Estimates from a network trained on simulations (not simulated directly)

ML-r2SCAN run on NaNiHg3Ge2Ru in Imma, No. 74 finished: imaginary part of the interband dielectric function at 1.25 eV = 22.1
ML-r2SCAN run on La4ScCu in P4/mmm, No. 123 finished: imaginary part of the interband dielectric function at 1.25 eV = 36.4
ML-r2SCAN+rVV10 run on Ba2RuAlN in P4/mmm, No. 123 finished: imaginary part of the interband dielectric function at 1.25 eV = 23.1
ML-r2SCAN run on Fe3Ni3Sn2Se8 in I4_1/amd, No. 141 finished: imaginary part of the interband dielectric function at 1.25 eV = 18.8